Estimated by a model fitted to DFT

## silicon, Ni at an interstitial site paired with the N interstitial at nearest-neighbour distance
estimated HSE06 results
remark: shallow levels aren't counted
+1/0 thermodynamic level (from VBM): 0.5 eV

## Cu2O [Pn-3m], one Mg atom in place of a host Cu atom adjacent to a single C atom replacing O
ML-HSE06 results
remark: shallow levels aren't counted
ε(0/-1) referenced to the valence band edge: 1.36 eV

## θ-Al2O3, yttrium at an aluminum site next to an iron atom at an interstitial site
ML-HSE06 results
remark: shallow levels aren't counted
location of ε(+1/0) above the valence band edge: 4.27 eV

## HfO2 [Pca21], first-neighbour pair formed by the K interstitial and the O vacancy
ML-HSE06 results
remark: shallow levels aren't counted
(-2/-3) level measured from the valence band maximum: 5.83 eV